ML estimates for real and hypothetical materials.

ML-HSE06 with spin-orbit coupling predicts that BaSrCu₂S₃ [I4mm] has an estimated band gap of 2.1 eV.

ML-HSE06 + spin-orbit coupling predicts that AlP0.5Sb0.5/GaSb on InP(110) (remark: this method failed a lab check) has a hole barrier from the first layer into the second of -1.0 eV.

ML-r2SCAN with HSE06 band edges gives silver on the scandium site in Sc₂SeS₂ [Immm] (at the chemical potential limit most favorable to the defect) (remark: further charges may be stable) a formation energy with Fermi level in mid gap of 1.3 eV.

ML-DFT-r2SCAN gives CdSnTeO₆ [P321] a hole mass of 7 m_e.

ML-HSE06 + spin-orbit coupling predicts that the junction between germanium and In₀.₃₁₂₅Al₀.₆₈₇₅As₀.₉₃₇₅P₀.₀₆₂₅, coherently strained to (001)-oriented GaAs (remark: this method failed a lab check) has an electron barrier from the first layer into the second of 0.2 eV.

ML-DFT-r2SCAN predicts that the (001) surface of yttrium chromite [Pnma] has a surface energy of 1.8 J/m2.

ML-r2SCAN+rVV10 gives the interface between tungsten(110) and titanium monoboride (210) (remark: this method failed a lab check) a work of separation of 5.1 J/m².

ML-r2SCAN+rVV10 gives Y₂CuScTe₅ [Cmc2₁] an estimated band gap of 0.2 eV.

ML-r2SCAN with hybrid band edges predicts that a-Ti₀.₉Be₀.₁O₁.₉₅ on monolayer molybdenum disulfide (remark: a learned potential made the glass; this method failed a lab check) has an electron barrier of 0.5 eV.

ML-r2SCAN+rVV10 with HSE06 band edges predicts that P63/mmc Mo2GaC(0001) on P213 ZrOS(110) (remark: this method failed a lab check) has an electron barrier of 0.8 eV.

ML-DFT-HSE06 predicts that Ba₂AlPaS₆ [P2₁/c] has an estimated band gap of 2.8 eV.

ML-r2SCAN+rVV10 predicts that the (110) surface of SrPb₂S₃ [Immm] has a surface energy of 0.5 J/m2.

ML-DFT-HSE06 predicts that CuMg₂(AsO₄)₂ [P1̄] has an electronic permittivity of 3.0.

ML-DFT-HSE06 gives LaY₂Te₄ [Cmcm] an estimated band gap of 0.0 eV.

ML-r2SCAN+U gives aluminum antimonate [Cmmm] (at T = 300 K) an isotopically pure lattice thermal conductivity of 45 W/(m K).

ML-HSE06 + spin-orbit coupling gives the junction between InGaN (In content 12.5%) and In₀.₀₆₂₅Al₀.₆₂₅Ga₀.₃₁₂₅N, coherently strained to (101̄0)-oriented GaN (remark: this method failed a lab check) a hole barrier from the first layer into the second of 0.4 eV.

ML-DFT-r2SCAN gives LaV₃O₉ [P2₁/m] a mean electron mass of 6 m_e.

ML-DFT-HSE06 gives oxygen on the fluorine site in BaTaF₇ [Pa3̄] (remark: further charges may be stable) a transition level above valence band (0/-1) of 3.9 eV.

ML-DFT-r2SCAN predicts that La₉YSn₂ [P4/mmm] has a plasma frequency of 3.1 eV.

ML-DFT-r2SCAN gives Nb2Se on InGaP2(001) an interface energy of 0.1 J/m².

ML-DFT-PBEsol gives Ti₃Mo₂B₄P₄ [R3̄m] an estimated band gap of 0.0 eV.

ML-DFT-r2SCAN gives the (101̄3) surface of La₁₉Y₂Al₆Mo₃ [P3̄m1] a work function of 2.9 eV.

ML-r2SCAN+rVV10 with HSE06 band edges gives the nickel disilicide (110)/monolayer gallium selenide contact (remark: this method failed a lab check) an electron barrier of 1.3 eV.

ML-DFT-r2SCAN gives Li₄Sn₃O₈ [R3̄m] an energy of formation of -2.0 eV/atom.